HfTiP2 (P4/mmm) was studied in ML-r2SCAN, where its elastic constant C<sub>66</sub> equals 119.2 GPa. Mg6PdIn3 (P21/m) was studied in ML-r²SCAN+rVV10, where its modulus of hydrostatic compression equals 52 GPa. F<sub>4</sub>MgB<sub>5</sub> (P4/mmm) was studied in ML-r2SCAN, where its elastic constant C<sub>12</sub> equals 39 GPa. Within ML-r2SCAN, Ti<sub>12</sub>In<sub>3</sub>PdPt<sub>2</sub> (P2<sub>1</sub>2<sub>1</sub>2<sub>1</sub>) is found to have an average volume per atom of 17.3 Å^3/atom. Nb<sub>4</sub>ZnSi<sub>2</sub>S (P-6m2) was studied in ML-r2SCAN, where its avg. Im ε<sub>inter</sub> for λ from 800 to 2500 nm equals 39.3. Within ML-r2SCAN, Fr<sub>2</sub>CrPu<sub>3</sub>O<sub>12</sub> (R-3m) is found to have a hole effective mass along the c axis of 5.2 m_0. NiV2Au4 (I4/mmm) was studied in ML-r2SCAN, where its smallest principal plasma frequency equals 2.25 eV. CaRuCo<sub>2</sub>Ga<sub>4</sub> (R-3m) was studied in ML-r2SCAN, where its unscreened Drude plasma energy equals 3.27 eV. Within ML-r²SCAN+U, cobalt chromate (CoCrO<sub>4</sub>) (Cmcm) (at 300 K) is found to have a thermal diffusivity of the lattice of 3.30 mm²/s. Within ML-r²SCAN+SOC, YAlTe<sub>3</sub> (Pnma) is found to have a spin-splitting parameter α of the valence band of 0.0000 eV Å. LaYTe<sub>3</sub> (Pnma) was studied in ML-r²SCAN+rVV10, where its elastic constant C<sub>33</sub> equals 86 GPa. Within ML-r²SCAN+rVV10, a neutral beryllium monovacancy in MgBe<sub>8</sub>P<sub>6</sub> (P2<sub>1</sub>/m) (Be-rich) is found to have a defect formation energy without geometry optimisation of 1.55 eV. YbCrS<sub>3</sub> (Cmc2<sub>1</sub>) was studied in ML-r2SCAN, where its magnetic polarization J equals 0.317 T. Within ML-r2SCAN, GaRuO<sub>4</sub> (I4<sub>1</sub>md) is found to have a largest site-resolved magnetic moment of 1.32 Bohr magnetons. Within ML-r2SCAN, TeFeIr2 (P4/mmm) is found to have a σ<sub>abs</sub>/V for a small spherical nanoparticle in water at λ = 400–700 nm of 9.2 μm²/μm³. Within ML-r2SCAN, Ta9Cd3IrO27 (Pbcn) is found to have a splitting between the lowest and second-lowest conduction bands of 0.03 eV. Ti<sub>2</sub>Li<sub>2</sub>AlSb (I-42d) was studied in ML-r2SCAN, where its largest energy harvesting figure of merit e<sub>31</sub>,f²/ε equals 0.71 GPa. Within ML-r2SCAN, PtRh<sub>2</sub>Te<sub>2</sub> (Ibam) is found to have an imaginary part of the interband dielectric function at 3 eV of 14.1. La3CuAu2 (Cmmm) was studied in ML-r2SCAN, where its smallest principal plasma frequency equals 4.62 eV. Mn2FeO3 (P-3m1) was studied in ML-r²SCAN+U, where its spacing between the uppermost valence band and the next one of like spin equals 0.000 eV. Sc<sub>9</sub>W<sub>11</sub>Ge<sub>4</sub>Si<sub>12</sub> (Pm) was studied in ML-r2SCAN, where its net magnetization equals 0.000 μB per atom. Hf<sub>5</sub>Cu<sub>3</sub> (P4/mmm) was studied in ML-r2SCAN, where its heat of formation with spin-orbit effects included equals -0.11 eV per atom. Sr2LaAu (P4mm) was studied in ML-r2SCAN, where its elastic constant C<sub>12</sub> equals 14 GPa. rock-salt LiF (100) on top of cubic SrN<sub>2</sub>O<sub>6</sub> (100) was studied in ML-r²SCAN+rVV10 with HSE06 band edges, where its conduction-band edge of LiF above that of SrN<sub>2</sub>O<sub>6</sub> equals 5.39 eV.